Surrogate-model predictions

## wurtzite AlN, scandium in place of one aluminum atom paired with interstitial cobalt
ML-estimated HSE06 results
binding energy (positive if they attract) (Sc_Al(0) + Co_i(+3) → Sc_Al–Co_i(+3)): 0.15 eV

## In0.5Ga0.5As, with In and Ga in alternate (001) planes (the real alloy is mostly random), Sb on Ga's site next to interstitial Fe
ML-predicted HSE06 results
binding energy of the +2 complex: -0.01 eV

## diamond (C), O at a site normally held by C directly beside one Cu atom in an interstitial position
ML-HSE06 results
remark: shallow levels aren't counted
0/-1 level, VBM-referenced: 3.2 eV

## m-HfO2, nearest-neighbour configuration of Cd on the Hf sublattice and Ba occupying one Hf site
ML-HSE06 results
remark: shallow levels aren't counted
ε(+1/0) − E_V: 0.57 eV

## silicon, nearest-neighbor pair of a Cr_i interstitial and interstitial C
ML-estimated HSE06 results
binding energy when E_F lies at the valence band's top: 0.99 eV

## Pt [Fm-3m], Hf migration by the vacancy mechanism, fcc, on Pt's site, paired with a vacancy of Pt
estimated r2SCAN results
migration barrier: 1.67 eV

## cubic Y2O3 [Ia-3], N_O-Fe_i pair
estimated HSE06 results
remark: shallow levels aren't counted
(0/-1) level measured from the valence band maximum: 4.24 eV

## ZnSe, Sc_Zn–V_Zn complex in the -1 charge state, zinc-blende
ML-estimated r2SCAN results
diffusion barrier: 1.47 eV

## wurtzite GaN, substitutional Mo on the Ga sublattice diffusing with a Ga vacancy carrying total charge -2
ML-predicted r2SCAN results
migration barrier: 2.74 eV

## wurtzite ZnO, nearest-neighbor pair of S on the O site and Mo substituting for Zn
ML-HSE06 results
binding energy of the pair in charge state +3: -0.1 eV

## beta-Ga2O3 [C2/m], Fe on Ga's site next to interstitial vanadium (V, which isn't a vacancy)
ML-estimated HSE06 results
association energy (positive means attraction) for Fe_Ga⁰ + vanadium_i⁺¹ → (Fe_Ga–vanadium_i)⁺¹: 0.68 eV

## HfSiO4, Te_O–V_O pair in the +1 charge state, zircon-type
estimated HSE06 results
energy barrier for diffusion (excluding formation): 3.91 eV

## GeO2 [P3121], H migration by the interstitial mechanism, α-quartz, charge -1
estimated r2SCAN results
migration energy: 0.6 eV

## rhombohedral LaAlO3 [R-3c], Ta_La-V_La pair
ML-estimated HSE06 results
remark: shallow levels aren't counted
position of the -1/-2 level above the VBM: 4.43 eV

## α-quartz SiO2 [P3221], P occupying one Si site as a nearest neighbour of Na on the Si sublattice
estimated HSE06 results
Fermi-level-dependent binding energy at the conduction band's bottom: -0.26 eV

## diamond-cubic Ge, nearest-neighbour pair of Te on the Ge sublattice and the Ge monovacancy
estimated HSE06 results
remark: shallow levels aren't counted
(-1/-2) level measured from the valence band maximum: 0.43 eV